Within ML-r2SCAN and HSE06, Sr2Cu(HSeO3)2(SeO3)2 [No. 2] is found to have an integrated intensity of the strongest infrared absorption band of 3014 km/mol. Within ML-HSE06, KSrTeBr2F13 [No. 62] is found to have an estimated electronic band gap Eg with SOC included of 5.11 eV. a film of rhombohedral Bi2Te2Se (0001) on tetragonal magnesium hydride (110) was studied in ML-r2SCAN+rVV10 with HSE06 band edges, where its conduction band lineup (Bi2Te2Se measured from MgH2) equals -2.93 eV. Zr3Sc3Cr2Ga12Au10 [No. 12] was studied in ML-r2SCAN (remark: probably metallic, and in good metals electrons carry most of the heat), where its minimum lattice thermal conductivity equals 0.680 W m⁻¹ K⁻¹. Be4GeSi3SbAs7 [No. 1] was studied in ML-r2SCAN+rVV10, where its modulus of elasticity in tension equals 148 GPa. Within ML-r2SCAN + spin-orbit coupling, HfZr2S6 [P321] is found to have a spin-splitting parameter α of the conduction band of 0.0587 eV Å. LaV6Sn6 [No. 191] was studied in ML-r2SCAN, where its estimated electronic band gap Eg with SOC included equals 0.00 eV. Within ML-r2SCAN+rVV10, Ni2Pd3Sb5P5 [No. 29] is found to have an energy advantage of parallel spin alignment over the best alternative arrangement of 0 meV per magnetic atom. Ir2NiGe2 [No. 36] was studied in ML-r2SCAN, where its volume per atom equals 14.0 Å^3/atom. Within ML-r2SCAN+U, Li2Fe(O2)(PO4) [No. 11] is found to have an energy difference from the first conduction band to the next with the same spin of 0.02 eV. Cs3Ac2BiSe6 [No. 12] was studied in ML-r2SCAN shifted to the HSE06 gap + spin-orbit coupling, where its refractive-index anisotropy at 589 nm equals 0.207. Ba4V4O11 [No. 45] was studied in ML-r2SCAN+U, where its estimated volume deformation potential of the minimum direct band gap equals 2.12 eV.